crystal & symmetry & theory & mean electron effective mass [electron masses] \\
\hline
CaBi2Se4 & R-3m & ML-r2SCAN+rVV10 & 0.231 \\
Pb3Mn3(TeO6)(AsO4)2 & P-1 & ML-r2SCAN+U & 0.53 \\
C₁₄H₉CuN₆S & Ama2 & ML-r2SCAN+rVV10 & 3.7 \\
Rh₂ZnSiS₆ & C2/m & ML-r2SCAN+rVV10 & 0.84 \\